# Properties predicted by machine learning for possibly hypothetical materials (not first-principles results)

* amorphous Ta0.63Te0.21Hf0.16O2.31: ML-r2SCAN with HSE06's shift (remark: a learned potential made the glass; this method failed a lab check) predicted E_Tauc 4.36 eV
* amorphous silicon yttrium calcium oxynitride (Si0.65Y0.18Ca0.17O1.613N0.085): ML-r2SCAN with HSE06's shift (remark: a learned potential made the glass; this method failed a lab check) predicted E_Tauc 6.06 eV
* amorphous Si0.61Ag0.39: ML-r2SCAN with HSE06's shift (remark: a learned potential made the glass; this method failed a lab check) predicted E_Tauc 1.16 eV
* amorphous In0.93Ta0.07: ML-r2SCAN with HSE06's shift (remark: a learned potential made the glass; this method failed a lab check) predicted E_Tauc 1.29 eV
* amorphous Si63Al21Zr10B6 oxynitride with 16% N: ML-r2SCAN with HSE06's shift (remark: a learned potential made the glass; this method failed a lab check) predicted E_Tauc 4.84 eV
* amorphous Hf0.55Ti0.19Ta0.17Nb0.09O2.13: ML-r2SCAN with HSE06's shift (remark: a learned potential made the glass; this method failed a lab check) predicted E_Tauc 4.32 eV
* amorphous S0.5Se0.27Ge0.23: ML-r2SCAN with HSE06's shift (remark: a learned potential made the glass; this method failed a lab check) predicted E_Tauc 2.11 eV
* amorphous B0.85Hf0.15O1.57: ML-r2SCAN with HSE06's shift (remark: a learned potential made the glass; this method failed a lab check) predicted E_Tauc 6.68 eV
* amorphous Zr0.39Pb0.26Bi0.19Ti0.16O1.65: ML-r2SCAN with HSE06's shift (remark: a learned potential made the glass; this method failed a lab check) predicted E_Tauc 3.48 eV
* amorphous Ta75W17Al8 oxide: ML-r2SCAN with HSE06's shift (remark: a learned potential made the glass; this method failed a lab check) predicted E_Tauc 4.33 eV
* amorphous Te58Ba27Si15 oxide: ML-r2SCAN with HSE06's shift (remark: a learned potential made the glass; this method failed a lab check) predicted E_Tauc 3.82 eV
* amorphous Si0.36B0.36Ca0.28O1.54: ML-r2SCAN with HSE06's shift (remark: a learned potential made the glass; this method failed a lab check) predicted E_Tauc 6.85 eV
* amorphous Si52La42B6 oxynitride with 34% N: ML-r2SCAN with HSE06's shift (remark: a learned potential made the glass; this method failed a lab check) predicted E_Tauc 4.40 eV
* amorphous Al0.55Y0.33Hf0.12O1.56: ML-r2SCAN with HSE06's shift (remark: a learned potential made the glass; this method failed a lab check) predicted E_Tauc 5.81 eV
* amorphous Cd0.59Te0.3As0.11: ML-r2SCAN with HSE06's shift (remark: a learned potential made the glass; this method failed a lab check) predicted E_Tauc 1.00 eV
* amorphous W0.67Ta0.26Nb0.07O2.83: ML-r2SCAN with HSE06's shift (remark: a learned potential made the glass; this method failed a lab check) predicted E_Tauc 4.01 eV
* amorphous Sn0.67Si0.33Ox: ML-r2SCAN with HSE06's shift (remark: a learned potential made the glass; this method failed a lab check) predicted E_Tauc 2.99 eV
* amorphous Si0.76Al0.19Sr0.05O1.86: ML-r2SCAN with HSE06's shift (remark: a learned potential made the glass; this method failed a lab check) predicted E_Tauc 6.93 eV
* amorphous Si0.6Y0.29Sc0.11O1.8: ML-r2SCAN with HSE06's shift (remark: a learned potential made the glass; this method failed a lab check) predicted E_Tauc 6.34 eV
* amorphous W56Si20Hf17Ta7 oxide: ML-r2SCAN with HSE06's shift (remark: a learned potential made the glass; this method failed a lab check) predicted E_Tauc 4.23 eV
* amorphous Si0.47Al0.29Bi0.24O1.73: ML-r2SCAN with HSE06's shift (remark: a learned potential made the glass; this method failed a lab check) predicted E_Tauc 4.51 eV
* amorphous Hf44Y36Al12Zr8 oxide: ML-r2SCAN with HSE06's shift (remark: a learned potential made the glass; this method failed a lab check) predicted E_Tauc 5.48 eV
* amorphous Ta0.84Sr0.16O2.26: ML-r2SCAN with HSE06's shift (remark: a learned potential made the glass; this method failed a lab check) predicted E_Tauc 4.72 eV
* amorphous Ti0.45Nb0.35Ba0.17Ga0.03O1.99: ML-r2SCAN with HSE06's shift (remark: a learned potential made the glass; this method failed a lab check) predicted E_Tauc 4.23 eV